Crystal; Symmetry; Theory; Result
monoclinic C7H7NO4S(10-1) slab; P2_1/c, #14; ML-r2SCAN; surface energy 0.1 J/m²
hexagonal CoFe3In3SnO12; P6_3mc, #186; ML-r²SCAN+U; hole mass 8 m_e